non-crystalline yttrium-carbon-nitrogen (43 at.% Y, 46 at.% C and 11 at.% N, 2.460 g/cm3) by ML-r2SCAN+rVV10 (remark: a learned potential made the glass) => Young's modulus 123 GPa
non-crystalline Si19.8P11.6O68.6 by ML-r2SCAN+rVV10 (remark: a learned potential made the glass) => Young's modulus 59 GPa